crystal	symmetry	case	functional	remark	result
a-Se-Sb-S-Ge (36 at.% Sb, 8 at.% S and 6 at.% Ge, balance Se)	-	-	ML-r²SCAN with HSE06's shift	a learned potential made the glass; this method failed a lab check	predicted Tauc gap 1.44 eV
BiVO₄	I4₁/a	-	ML-r2SCAN	without LO-TO splitting	highest zone-center phonon 835 cm-1
crystalline AgTi on amorphous HfO2	-	-	ML-r2SCAN	a learned potential made the glass; this method failed a lab check	effective work function 3.68 eV
TiV₂Ag₁₂S₁₅	F4̄3m	-	ML-r²SCAN+rVV10	-	predicted band gap 0.00 eV
K₅RbH₆	C2/m	-	ML-r2SCAN	-	hole mass 2.66 m_e
Li₆O₂Te	Fd3̄m	V_O defect	ML-DD-RSH-CAM	further charges may be stable	transition level above valence band (+1/0) 2.88 eV
In₂Ga₂Ge₆Te₃	Amm2	-	ML-r²SCAN+rVV10	-	formation energy -0.16 eV/atom
Mg₃CdSe₄ (211) surface	P4̄3m	from the bulk band edges	ML-HSE06	-	ionization potential 6.86 eV
MgNiRuSi	F4̄3m	-	ML-r2SCAN	-	bulk modulus 187 GPa
InGaAs (In content 25%)/In₀.₄₃₇₅Al₀.₀₆₂₅Ga₀.₅As₀.₈₇₅Sb₀.₁₂₅ interface, coherently strained to (001)-oriented InP	-	-	ML-HSE06 with spin–orbit coupling	this method failed a lab check	electron barrier from the first layer into the second 0.04 eV
MnFe₃WF₁₄	P3̄	-	ML-r²SCAN+U and HSE06	-	static dielectric constant 7.3
TiTa2W3	P4/mmm	-	ML-r2SCAN	-	shear modulus 56 GPa
Pd₂HfPt	Fm3̄m	neutral V_Hf defect, in the hafnium-rich limit	ML-r2SCAN	-	formation energy 3.67 eV
Cu₃Au (111)–1L ZrNCl interface	-	-	ML-r²SCAN+rVV10 with HSE06 band edges	this method failed a lab check	electron barrier 0.23 eV
interface between Pb (001) and YTaO₄ (010)	-	-	ML-r²SCAN+rVV10	this method failed a lab check	work of separation 0.33 J/m²
K solute in Ti at 750 K	-	-	ML-r2SCAN	-	free energy of segregation to grain boundaries -0.49 eV